These calculated values have been blurred a little, so none is exact.

For reference, the approximate r2SCAN+rVV10 work of separation (WoS) for tantalum(111) (Im-3m)/Ti2GaN(0001) (P63/mmc) is 4.5 J m-2.
The approximate DFT (r2SCAN) number for the E(impurity in Ge) − E(impurity in Si) of Li_i at the Ge/Si(110) heterointerface (1.59×10¹⁴ per cm²) is 0.0 eV.
Within the approximate HSE06 + SOC approximation, the VBO (first layer − the second layer) for Si0.5Ge0.5/Si0.8125Ge0.15625Sn0.03125 on Si0.5Ge0.5(110) takes the value about -0.05 eV.
What does approximate r2SCAN+rVV10 with HSE06 band edges give for the CBO (top layer − the bottom layer) of a carbon monofluoride/molybdenum ditelluride heterobilayer? about -0.39 eV.
